Estimated by a model fitted to DFT

Q: What does ML-predicted HSE06 give for Cu at a site normally held by Be in the first coordination shell of Si substituting for Be in wurtzite BeO?
A: The binding energy at E_F = mid-gap is 1.55 eV.

Q: What does ML-HSE06 give for the first-neighbour pair formed by the Ti-on-La substitution and the Ti-on-La substitution in rhombohedral LaAlO3 in R-3c (remark: shallow levels aren't counted)?
A: The transition level below conduction band (-1/-2) is 0.64 eV.

Q: What does surrogate HSE06 give for the Sb_Ge-Cu_i pair in zinc-blende SiGe (an ordered alloy) (remark: shallow levels aren't counted)?
A: The thermodynamic charge transition level (+2/0) from the valence band is 0.6 eV.

Task: estimate the estimated HSE06 result for the nearest-neighbour pair of one Fe atom in place of a host Si atom and substitutional Al on the Si site in β-Si3N4 (remark: shallow levels aren't counted).
Answer: transition level above valence band (-2/-3) 4.57 eV